Estimates, from a fitted model

Each compound, then its ML-estimated band-gap energy [electron-volts]
Ba₀.₉Sr₀.₁Si₂: 1.24
Tl2Mn0.96Co0.04GeS4: 2.15
CuTa₀.₉Nb₀.₁N₂: 1.56
triclinic Co₃H₁₄O₁₂S₁₆ [P1̄, No. 2]: 2.62
Ge₀.₉₅Si₀.₀₅Ru₂Ti: 0.23
AgPbSbSe₃: 0.76
Bi₂Te₁.₉₇S₀.₀₃SeO₁₀: 3.61
cubic Br₀.₉₅F₀.₀₅ [Fm3̄m, No. 225]: 2.01
Na₂Se₆TeTm₂: 1.50
EuGe2S2As2: 1.47
BaAu₁.₈₈Ag₀.₁₂S₂: 2.42
NaSeTbTe: 2.26
Cs₀.₂₅Tl₀.₇₅MgSb: 0.48
triclinic Li₄O₁₂S₃Zn [P1̄, No. 2]: 7.18
BiCl₆K₃: 3.42
Ba₂GeLaNaS₅: 2.64
Cs₀.₉₇Rb₀.₀₃ErS₂: 3.77
MoP₂Se₆: 1.35
CsMgSe₃Y: 2.90
BaZnGeTe4: 1.11
Cs₂Rb₄S₃: 3.20
rhombohedral B₆ClO₁₀Rb₃ [R3m, No. 160]: 6.83
BPSe0.1S3.9 [Ibam]: 2.96
Cl₄I₂K₂Te: 1.89
Cs3Ge3.92N0.08Au: 1.24
Cr₂Cs₃P₃Se₁₂: 1.25
BiSSbTe₂: 0.28
Rb3Tb1.7Gd0.3DyTe6: 2.05
Lu₀.₉₇Ga₀.₀₃O₃Rh: 1.85
GeN₂Sr: 3.36
Sr2MgO2F2 [I4/mmm]: 6.13
tetragonal CaAl₁.₇₅Ge₀.₂₅P₁.₇₅ [I4/mmm, No. 139]: 1.12